Machine-learning estimates, not calculations

## P-62m Pt2Ge(10-11) on Fm-3m Li3Sb(100)
ML-estimated r2SCAN+rVV10 results
remark: this method failed a lab check: work of separation
interfacial work of separation: 2.11 J m⁻²

## Fdd2 Y3Ge5(011) on Pm-3m CuAu3(100)
ML-estimated r2SCAN+rVV10 results
interfacial work of separation: 2.4 J m⁻²

## SiO₂(100) (P4₁2₁2) deposited on Lu₂Ti₂O₇(110) (Fd3̄m)
ML-estimated r2SCAN+rVV10 results
interfacial work of separation: 1.84 J m⁻²

## YB₁₂(110) (Fm3̄m) deposited on IrO₂(100) (P4₂/mnm)
ML-estimated r2SCAN+rVV10 results
interfacial work of separation: 4.32 J m⁻²

## LaH₂(110) (Fm3̄m) deposited on Ag₂ZnSnS₄(001) (I4̄2m)
ML-estimated r2SCAN+rVV10 results
remark: this method failed a lab check: work of separation
interfacial work of separation: 1.48 J m⁻²

## PtCoO₂(0001) (R3̄m) deposited on Bi(0001) (R3̄m)
ML-estimated r2SCAN+rVV10 results
interfacial work of separation: 2.48 J m⁻²

## Pm-3m LaZn(110) on Cmc21 K2Se3(100)
ML-estimated r2SCAN+rVV10 results
remark: this method failed a lab check: work of separation
interfacial work of separation: 1.8 J m⁻²

## Cr₂AlC(0001) (P6₃/mmc) deposited on Dy(101̄0) (P6₃/mmc)
ML-estimated r2SCAN+rVV10 results
interfacial work of separation: 3.38 J m⁻²

## ZrO₂(001) (P4₂/nmc) deposited on InTaO₄(110) (P2/c)
ML-estimated r2SCAN+rVV10 results
interfacial work of separation: 1.48 J m⁻²

## Ir(110) (Fm3̄m) deposited on Ir₂P(111) (Fm3̄m)
ML-estimated r2SCAN+rVV10 results
interfacial work of separation: 4.41 J m⁻²

## P-4m2 AlInAs2(100) [zincblende (110)] on F-43m ZrCoBi(100)
ML-estimated r2SCAN+rVV10 results
interfacial work of separation: 1.48 J m⁻²

## Nb₃Si₂(110) (P4/mbm) deposited on VH₂(110) (Fm3̄m)
ML-estimated r2SCAN+rVV10 results
interfacial work of separation: 3.28 J m⁻²

## Pt₂Ge(112̄1) (P6̄2m) deposited on KAlF₄(102) (P4/mbm)
ML-estimated r2SCAN+rVV10 results
remark: this method failed a lab check: work of separation
interfacial work of separation: 0.31 J m⁻²

## Pm-3m Na3OCl(100) on P-3m1 Er2O2Se(0001)
ML-estimated r2SCAN+rVV10 results
interfacial work of separation: 1.02 J m⁻²

## Nb₂C(100) (Pnma) deposited on Fe₂B(001) (I4/mcm)
ML-estimated r2SCAN+rVV10 results
interfacial work of separation: 3.57 J m⁻²

## baryte-structured BaSO₄(100)–Ce(111) interface
ML-estimated r2SCAN+rVV10 results
remark: this method failed a lab check: a work of adhesion's change between two substrates
interfacial work of separation: 0.99 J m⁻²

## Nb₅Ge₃(110) (I4/mcm) deposited on SiO₂(001) (P4₁2₁2)
ML-estimated r2SCAN+rVV10 results
remark: this method failed a lab check: work of separation
interfacial work of separation: 2.5 J m⁻²

## ZrO₂(001) (baddeleyite type)–Ca(111) interface
ML-estimated r2SCAN+rVV10 results
remark: this method failed a lab check: a work of adhesion's change between two substrates
interfacial work of separation: 1.7 J m⁻²

## SrS(100) (Fm3̄m) deposited on PdS(001) (P4₂/m)
ML-estimated r2SCAN+rVV10 results
interfacial work of separation: 0.94 J m⁻²

## TaN(112̄0) (P6̄m2) deposited on InGaP₂(100) (P4̄m2) [zincblende (110)]
ML-estimated r2SCAN+rVV10 results
remark: this method failed a lab check: work of separation
interfacial work of separation: 1.8 J m⁻²

## MoTe₂(001) (P2₁/m) deposited on SiB₃(010) (Imma)
ML-estimated r2SCAN+rVV10 results
remark: this method failed a lab check: work of separation
interfacial work of separation: 0.59 J m⁻²

## ZrN(100) (Fm3̄m) deposited on PdCu₃(110) (Pm3̄m)
ML-estimated r2SCAN+rVV10 results
interfacial work of separation: 2.44 J m⁻²

## Cu(100) (Fm3̄m) deposited on MnIr(112) (P4/mmm)
ML-estimated r2SCAN+rVV10 results
interfacial work of separation: 3.57 J m⁻²

## Ca(110) (Fm3̄m) deposited on Pt₂Si₃(0001) (P6₃/mmc)
ML-estimated r2SCAN+rVV10 results
interfacial work of separation: 2.61 J m⁻²

## Tb₂O₂Te(103) (I4/mmm) deposited on Sb₂Se₃(101) (Pnma)
ML-estimated r2SCAN+rVV10 results
interfacial work of separation: 0.52 J m⁻²

## Bi₄Se₃(0001) (R3̄m) deposited on Bi₃Se₄(0001) (R3̄m)
ML-estimated r2SCAN+rVV10 results
interfacial work of separation: 0.39 J m⁻²

## NbIr₃(111) (Pm3̄m) deposited on MnPt(101) (P4/mmm)
ML-estimated r2SCAN+rVV10 results
interfacial work of separation: 4.83 J m⁻²

## MoP(0001) (P6̄m2) deposited on MgB₂(101̄1) (P6/mmm)
ML-estimated r2SCAN+rVV10 results
interfacial work of separation: 4.59 J m⁻²

## Ru₇B₃(0001) (P6₃mc) deposited on DyH₂(111) (Fm3̄m)
ML-estimated r2SCAN+rVV10 results
interfacial work of separation: 3.49 J m⁻²

## Hf₅Si₃(0001) (P6₃/mcm) deposited on Li₃As(0001) (P6₃/mmc)
ML-estimated r2SCAN+rVV10 results
remark: this method failed a lab check: work of separation
interfacial work of separation: 2.2 J m⁻²

## ZrTe(101̄0) (P6̄m2) deposited on Sr₂ZnN₂(001) (I4/mmm)
ML-estimated r2SCAN+rVV10 results
remark: this method failed a lab check: work of separation
interfacial work of separation: 0.66 J m⁻²

## P-43n Ag3PO4(110) on P-1 HfZrO4(001) [baddeleyite (001)]
ML-estimated r2SCAN+rVV10 results
interfacial work of separation: 1.19 J m⁻²